ML estimates for materials that may not exist (not first-principles results)

With ML-DFT-r2SCAN, we obtain for orthorhombic MgInF5 (magnesium indium fluoride) in Immm a high-frequency dielectric constant ε∞ (r2SCAN) of 2.02.